Surrogate-model predictions

ML-predicted HSE06 run on monoclinic HfO2 (P2_1/c), N–vacancy defect pair (NO–VHf) finished: binding energy (positive if they attract) (between neutral defects) = 4.17 eV
ML-predicted HSE06 run on diamond cubic Si (Fd-3m), Sb on Si's site next to interstitial vanadium (V, which isn't a vacancy) finished: binding energy (positive if they attract) (Sb_Si(+1) + vanadium_i(0) → Sb_Si–vanadium_i(+1)) = 0.15 eV